According to ML-r2SCAN+D3, amorphous Ge43Sb11S46 (remark: a learned potential made the glass) has a form. energy of -0.1 eV atom⁻¹. At the ML-r²SCAN level, amorphous Si63Ti26La11 oxynitride with 19% N (remark: a learned potential made the glass) shows a form. energy of -2.7 eV atom⁻¹.